Machine-learning estimates, not calculations

When Al(100) on PrScO3(100) is calculated with ML-r²SCAN+rVV10 (remark: this method failed a lab check: work of separation), the interface separation energy is 1.39 J m⁻².
When VN(100) on BiInO3(100) is calculated with ML-r²SCAN+rVV10 (remark: this method failed a lab check: work of separation), the interface separation energy is 1.29 J m⁻².
We ran ML-r²SCAN+rVV10 on ScTe(10-10) on ThO2(111) (remark: this method failed a lab check: work of separation) and found that its interface separation energy is 0.58 J m⁻².
We ran ML-r²SCAN+rVV10 on In(110) on ThSiO4(110) (remark: this method failed a lab check: work of separation) and found that its interface separation energy is 0.58 J m⁻².
We ran ML-r²SCAN+rVV10 on P63/mmc Sr(10-11) on R-3m Cs2O(10-14) (remark: this method failed a lab check: work of separation) and found that its interface separation energy is 0.88 J m⁻².
When PtSe2(0001) on Sn(100) is calculated with ML-r²SCAN+rVV10, the interface separation energy is 0.57 J m⁻².
When Cmcm ScGe(010) on Fm-3m Co(110) is calculated with ML-r²SCAN+rVV10, the interface separation energy is 2.87 J m⁻².
We ran ML-r²SCAN+rVV10 on Pm-3m MgAu(100) on R-3m Bi(01-15) and found that its interface separation energy is 1.21 J m⁻².